A fitted model's guesses for possibly hypothetical materials (not first-principles results)

Q: What does ML-r2SCAN+rVV10 with HSE06 band edges give for a NdHg(110) contact on CdZnTe$_{2}$(100) [zincblende (110)] (remark: this method failed a lab check; 4f levels left out)?
A: The Schottky barrier height for electrons is 0.44 eV.